Surrogate-model predictions

We ran ML-predicted HSE06 on the Na-Sr pair ($\mathrm{Na_{Al}}$–$\mathrm{Sr_{Al}}$) in α-Al$_2$O$_3$ in R$\bar{3}$c, no. 167 and found that its binding energy (positive if they attract) (Na_Al(+1) + Sr_Al(+1) → Na_Al–Sr_Al(+2)) is 1.28 eV. We ran ML-estimated HSE06 on the Li-Ti pair ($\mathrm{Li_{Hf}}$–$\mathrm{Ti_{Hf}}$) in monoclinic HfO$_2$ (remark: shallow levels aren't counted) and found that its transition level above valence band (0/-1) is 1.04 eV.